According to ML-TASK, BeRb4P2 (space group #166) has a predicted band gap of 2.36 eV.
At the ML-r2SCAN level, BaLaZnAu3 (space group P63mc) shows a formation energy of -0.75 eV per atom.
According to ML-r2SCAN, IrPtFeSb (space group #119) has a shear modulus of 62 GPa.
According to ML-r2SCAN, Hg2Ca2AsF13(10-11) surface (space group #162) has an ionization energy of 8.68 eV.
At the ML-HSE06 level, GaAlLiNaO4 (space group #122) (remark: without LO-TO splitting) shows a highest zone-center phonon of 813 cm⁻¹.
At the ML-r2SCAN level, In3Al12Mg3TeAs15Se2 (space group #15) shows an electronic permittivity by r2SCAN of 8.01.
At the ML-HSE06 level, HfGe2N2O3(110) surface (space group #36) (from the bulk band edges) shows an ionization energy of 7.27 eV.
At the ML-r²SCAN, with HSE06's ε∞ level, Rb3Ti3O8 (space group P-3m1) shows a static dielectric constant of 13.7.
According to ML-r2SCAN, IrLa2Ca (space group #166) has a shear modulus of 11.5 GPa.
At the ML-r²SCAN+rVV10 level, amorphous Sb23As13Si7S57 (remark: a learned potential made the glass) shows a Young's modulus of 16.8 GPa.
At the ML-r²SCAN+D3 level, a-Ge5As23Se72 (at.%) (remark: a learned potential made the glass) shows a predicted gap without tail states of 1.68 eV.
At the ML model of a learned potential level, amorphous Si67Sr26Zr7 oxide shows a density of 3.08 g/cm³.
According to ML-r2SCAN, BiMnCuS4 (space group #74) has a formation energy of -0.52 eV per atom.
According to ML-r2SCAN, Pd2MgBa2 (space group #12) (remark: without LO-TO splitting) has a highest zone-center phonon of 220 cm⁻¹.
At the ML-r²SCAN+rVV10 level, a dilute solid solution of silicon in Sb (space group #166) shows a heat of solution from its element of 0.69 eV.
According to ML-vdW-DF-cx, InAsSe (space group #12) has a formation energy of -0.24 eV per atom.